{"formula": "orthorhombic Li5Pd3", "sg": "#65", "xc": "ML-DFT-r2SCAN", "bulk modulus B0 [GPa]": 53}
{"formula": "rhombohedral Tl2Mo3S6", "sg": "#155", "xc": "ML-DFT-r2SCAN", "bulk modulus B0 [GPa]": 38.2}
{"formula": "GaSn2As", "sg": "R3m", "xc": "ML-r2SCAN+rVV10", "bulk modulus B0 [GPa]": 54}
{"formula": "monoclinic CuGe8Au7Se8", "sg": "#5", "xc": "ML-DFT (LDA)", "bulk modulus B0 [GPa]": 64}
{"formula": "HfGeO4", "sg": "I-4m2", "xc": "ML-r2SCAN+rVV10", "bulk modulus B0 [GPa]": 220}
{"formula": "orthorhombic Ba6Au5", "sg": "#71", "xc": "ML-DFT-r2SCAN", "bulk modulus B0 [GPa]": 28.5}
{"formula": "CuC6O4N8H4", "sg": "P-1", "xc": "ML-r2SCAN+rVV10", "bulk modulus B0 [GPa]": 23.6}
{"formula": "orthorhombic Na14VPO12", "sg": "#71", "xc": "ML-DFT-r2SCAN", "bulk modulus B0 [GPa]": 56}
{"formula": "monoclinic Sr6BFe2WO14", "sg": "#5", "xc": "ML-r2SCAN+U", "bulk modulus B0 [GPa]": 127}
{"formula": "LiCoO2", "sg": "R-3m", "xc": "ML-r2SCAN+rVV10", "bulk modulus B0 [GPa]": 169}
{"formula": "orthorhombic Sc3Ir2Cu9", "sg": "#71", "xc": "ML-DFT-r2SCAN", "bulk modulus B0 [GPa]": 147}
{"formula": "orthorhombic Mn3Ni2", "sg": "#63", "xc": "ML-r2SCAN+rVV10", "bulk modulus B0 [GPa]": 136}
{"formula": "tetragonal ScNb4Te4", "sg": "#87", "xc": "ML-r2SCAN+rVV10", "bulk modulus B0 [GPa]": 74}
{"formula": "monoclinic SrNiAs2O7", "sg": "#14", "xc": "ML-r2SCAN+U", "bulk modulus B0 [GPa]": 70}
{"formula": "orthorhombic GaSi5", "sg": "#44", "xc": "ML-DFT-r2SCAN", "bulk modulus B0 [GPa]": 85}
{"formula": "KHf2Ni2CoSb2", "sg": "P63/mmc", "xc": "ML-DFT-r2SCAN", "bulk modulus B0 [GPa]": 63}
{"formula": "hexagonal SrGaC3", "sg": "#191", "xc": "ML-DFT-r2SCAN", "bulk modulus B0 [GPa]": 110}
{"formula": "trigonal Ca2SCl2", "sg": "#164", "xc": "ML-DFT-r2SCAN", "bulk modulus B0 [GPa]": 21.8}
{"formula": "Sr3In5Ga3Ag10F34", "sg": "P21", "xc": "ML-DFT-r2SCAN", "bulk modulus B0 [GPa]": 59}
{"formula": "Mn3Ga4Pd5Pt24", "sg": "P4mm", "xc": "ML-DFT-r2SCAN", "bulk modulus B0 [GPa]": 226}
{"formula": "Mo3W3Se4S8", "sg": "Ibam", "xc": "ML-DFT-r2SCAN", "bulk modulus B0 [GPa]": 40.7}
{"formula": "monoclinic SbZn2Cl5", "sg": "#12", "xc": "ML-r2SCAN+rVV10", "bulk modulus B0 [GPa]": 15.5}
{"formula": "trigonal Ti2WO6", "sg": "#162", "xc": "ML-r2SCAN+U", "bulk modulus B0 [GPa]": 247}
{"formula": "monoclinic KNaHfGeO5", "sg": "#4", "xc": "ML-r2SCAN+rVV10", "bulk modulus B0 [GPa]": 79}
{"formula": "hexagonal CaSn6Pb2Se9", "sg": "#193", "xc": "ML-DFT-r2SCAN", "bulk modulus B0 [GPa]": 48.1}
{"formula": "monoclinic Fe4IrPt18Rh", "sg": "#6", "xc": "ML-DFT-r2SCAN", "bulk modulus B0 [GPa]": 253}
{"formula": "tetragonal HfAl4Fe5SiB4", "sg": "#127", "xc": "ML-DFT-r2SCAN", "bulk modulus B0 [GPa]": 201}
{"formula": "monoclinic BaSrNi2C2", "sg": "#14", "xc": "ML-DFT-r2SCAN", "bulk modulus B0 [GPa]": 73}
{"formula": "monoclinic Ca2Li2In", "sg": "#15", "xc": "ML-r2SCAN+rVV10", "bulk modulus B0 [GPa]": 24.9}
{"formula": "orthorhombic Hf8B3Ru", "sg": "#71", "xc": "ML-DFT-r2SCAN", "bulk modulus B0 [GPa]": 151}
{"formula": "rhombohedral MgV3Si2O8", "sg": "#166", "xc": "ML-r2SCAN+U", "bulk modulus B0 [GPa]": 199}
{"formula": "triclinic C3H3P7O3", "sg": "#2", "xc": "ML-r2SCAN+rVV10", "bulk modulus B0 [GPa]": 18.0}